Values estimated by a neural network for known or invented materials (not simulated directly)

| formula | symmetry | theory | L* |
|---|---|---|---|
| AcHg$_{2}$ | Imma, no. 74 | ML-r2SCAN meta-GGA | 79.1 |